Formula, Space group, Functional, Resistivity ρ at 300 K [micro-ohm cm]
Ba₅GaSi₂, I4/mcm, ML-r²SCAN, 196
Au₃Mg₄Pt, P4/mmm, ML-r²SCAN, 6.3
Ga₂N₂Tc, P4/mbm, ML-r²SCAN, 31.3
tantalum triselenide, Cmcm, ML-PBEsol + spin-orbit coupling, 59
MnNiSi₄, R3̄m, ML-r²SCAN, 14.8
AlC₂GeV₄, P6̄m2, ML-r²SCAN, 21.8
As₂BaNi₂, Cmce, ML-r²SCAN, 53
Co₆Mg₂Ni₄Zn₃, P6/mmm, ML-GGA-PBEsol, 12.1